crystal  symmetry  case  theory  result
tetragonal Ba5 Cu4 Ni6 O10  I4_1/amd  (1 1 2) face  ML-r²SCAN  ΔE_O* (r2SCAN) -0.12 eV
trigonal Al2 Nd1 Si2  P-3m1  (01-11) face  ML-r²SCAN  energy of adsorption of OOH (r²SCAN meta-GGA) 2.01 eV
FrSc5Se8  C2/m  (20-1) surface  ML-RPBE  E_ads of CO (RPBE) -0.41 eV
cubic Pd1 Rh1 Si1  F-43m  (1 1 0) face  ML-RPBE  RPBE ΔE_ads(*H) -0.23 eV
trigonal Mo2 O3 Se1  P3m1  (11-20) face  ML-RPBE  RPBE ΔE_ads(*N) -0.28 eV
cubic Li2 Ni1 Si1  F-43m  (1 1 1) face  ML-r²SCAN  energy of adsorption of OOH (r²SCAN meta-GGA) 2.15 eV
orthorhombic Pd5 Rh2 Sn1  Pbam  (1 0 0) face  ML-r²SCAN  ΔE_H* (r2SCAN) -0.56 eV
cubic ordered Cs0.5Rb0.5HfZrBr9  Fd-3m  (1 0 0) face  ML-BEEF-vdW, on RPBE's structures  adsorption energy ΔE_ads of CO calculated with the BEEF-vdW functional -0.26 eV
orthorhombic Au1 Ge1 Si2  Amm2  (0 1 0) face  ML-RPBE  RPBE ΔE_ads(*N) 0.16 eV
hexagonal Ba3 C6 N1  P6_3/m  (0001) face  ML-RPBE  RPBE ΔE_ads(*H) -0.12 eV
triclinic C13H11BrO5  P-1  (0 1 1) face  an ML model of the study of adsorption in HSE06 (starting from r²SCAN's structures)  E_ads(O) from HSE06 2.75 eV
Rh4As3Se  Cmmm  (021) surface  ML-RPBE  RPBE ΔE_ads(*H) 0.01 eV
rhombohedral Al1 Be1 Sb1 Te1  R3m  (11-20) face  an ML model of the study of adsorption in HSE06+D4 (starting from r²SCAN's structures)  E_ads of CO (HSE06+D4) -0.85 eV
orthorhombic Ge1 V1  Cmcm  (1 5 1) face  an ML model of the study of adsorption in HSE06+D4 (starting from r²SCAN+rVV10's structures)  ΔE_ads of O (HSE06-D4) -0.97 eV
orthorhombic Cu1 Ni2 Rh1  Pmmn  (0 0 1) face  ML-RPBE  RPBE ΔE_ads(*N) 0.07 eV
YPtIn  Pnma  (101) surface  ML-RPBE  RPBE ΔE_ads(*S) -2.14 eV
MoSi2  P3m1  (11-20) surface  an ML model of the study of adsorption in HSE06 (starting from r²SCAN's structures)  E_ads(H) from HSE06 -0.33 eV
hexagonal titanium monophosphide (TiP)  P6_3/mmc  (10-10) face  ML-RPBE  RPBE ΔE_ads(*S) -1.37 eV
rhombohedral ordered Hf0.5Zr0.5C  R-3m  (0001) face  ML-RPBE  RPBE ΔE_ads(*H) -0.90 eV
rhombohedral As2 C2 Th3 Y1  R3m  (11-20) face  ML-r²SCAN  ΔE_H* (r2SCAN) -0.95 eV
AlAgBi12Ir2Pd3  P4/mmm  (001) surface  an ML model of the study of adsorption in HSE06+D4 (starting from r²SCAN's structures)  E_ads of OH (HSE06+D4) -0.25 eV
rhombohedral C1 P1 Y4  R-3m  (21-31) face  an ML model of the study of adsorption in HSE06+D4 (starting from r²SCAN's structures)  E_ads of OH (HSE06+D4) -3.14 eV
bcc aluminum  -  (1 1 0) face  ML-RPBE  E_ads of CO (RPBE) -0.53 eV
rhombohedral In4 Mg1 S8 Sn1  R3m  (11-20) face  ML-r²SCAN  ΔE_H* (r2SCAN) -0.09 eV